Machine-learning estimates, not calculations

| formula | method | work of separation [J/m2] |
|---|---|---|
| Ti2GaN(0001) on top of LaRh2(111) | ML-r2SCAN+rVV10 | 3.19 |